| compound | functional | remark | result |
|---|---|---|---|
| GaAs–In0.5Al0.5As heterointerface, pseudomorphic on In0.25Al0.75As(001) | ML-HSE06 + spin-orbit coupling | this method failed a lab check | VBM of GaAs relative to In0.5Al0.5As 0.3 eV |
| InAs0.5Sb0.5/Hg0.125Zn0.1875Mg0.6875Se on In0.25Al0.75Sb(001) | ML-HSE06 + spin-orbit coupling | this method failed a lab check | VBM of InAs0.5Sb0.5 relative to Hg0.125Zn0.1875Mg0.6875Se 1.4 eV |
| Hg0.5Zn0.5Se–Hg0.1875Zn0.5625Mg0.25S heterointerface, pseudomorphic on GaSb(110) | ML-HSE06 + spin-orbit coupling | this method failed a lab check | VBM of Hg0.5Zn0.5Se relative to Hg0.1875Zn0.5625Mg0.25S 0.5 eV |
| GaSb/In0.6875Al0.3125As on Al0.25Ga0.75Sb(110) | ML-HSE06 + spin-orbit coupling | this method failed a lab check | VBM of GaSb relative to In0.6875Al0.3125As 0.7 eV |
| InSb–In0.375Al0.625Sb heterointerface, pseudomorphic on InP(001) | ML-HSE06 + spin-orbit coupling | this method failed a lab check | VBM of InSb relative to In0.375Al0.625Sb 0.4 eV |
| GaSb–In0.625Al0.375As0.8125Sb0.1875 heterointerface, pseudomorphic on InP(001) | ML-HSE06 + spin-orbit coupling | this method failed a lab check | VBM of GaSb relative to In0.625Al0.375As0.8125Sb0.1875 0.7 eV |
| Al0.5625Ga0.4375P–In0.1875Ga0.8125As0.3125P0.6875 heterointerface, pseudomorphic on InP(110) | ML-HSE06 + spin-orbit coupling | this method failed a lab check | VBM of Al0.5625Ga0.4375P relative to In0.1875Ga0.8125As0.3125P0.6875 -0.3 eV |
| In0.5625Ga0.4375As0.5P0.5–Al0.0625Ga0.9375As0.75P0.25 heterointerface, pseudomorphic on In0.625Al0.375P(110) | ML-HSE06 + spin-orbit coupling | this method failed a lab check | VBM of In0.5625Ga0.4375As0.5P0.5 relative to Al0.0625Ga0.9375As0.75P0.25 -0.1 eV |